Rough figures, taken from calculations and perturbed at random

When substitutional Ca on the Hf sublattice paired with Sr in place of one Hf atom in monoclinic HfO2 is calculated with approximate HSE06, the binding energy (positive if they attract) (Fermi level at the conduction band's bottom) is -0.48 eV.